Estimated by a model fitted to DFT

cuprite Cu2O, C substituting for O paired with substitutional Mg on the Cu site at nearest-neighbour distance
functional: surrogate HSE06
binding energy (positive if they attract) (C_O(-1) + Mg_Cu(0) → C_O–Mg_Cu(-1)): 1.26 eV